Output of a DFT surrogate (not simulated directly)

We ran ML-DFT (r2SCAN) on Ti4Pd in I4/mmm and found that its lowest plasmon is 12.4 eV.

When Ba8Pt3Ag2 in C2/m is calculated with ML-DFT (r2SCAN), the lowest plasmon is 7.1 eV.

We ran ML-DFT (r2SCAN) on LaZn2Ge2 in Cmcm and found that its lowest plasmon is 14.0 eV.

We ran ML-r2SCAN+U on NiSiO4 in Cmcm and found that its lowest plasmon is 4.0 eV.

When Hf2Zr4InCu2Rh11 in P3m1 is calculated with ML-DFT (r2SCAN), the lowest plasmon is 11.8 eV.

When TbDySiGeRh2 in Pnma is calculated with ML-DFT (r2SCAN), the lowest plasmon is 16.3 eV.

We ran ML-r2SCAN+rVV10 on ScInBi2 in P4/mmm and found that its lowest plasmon is 13.7 eV.

When ZrNbTc in P4/nmm is calculated with ML-DFT (r2SCAN), the lowest plasmon is 11.7 eV.